Output of a DFT surrogate for known or invented materials (not simulated directly)

When the Cu interstitial (Cu_{i}) in lead monosulfide [Cmcm] is calculated with an ML model of the study of a defect (r2SCAN+rVV10, against HSE06's band edges) (remark: further charges may be stable), the mid-gap defect formation energy in the most favourable chemical-potential limit is 0.56 eV.
When a Pt atom occupying a Si lattice site (PtSi) in silicon(IV) oxide [P3_221] is calculated with an ML model of the study of a defect (r2SCAN, against HSE06's band edges) (remark: further charges may be stable), the mid-gap defect formation energy in the most favourable chemical-potential limit is 3.78 eV.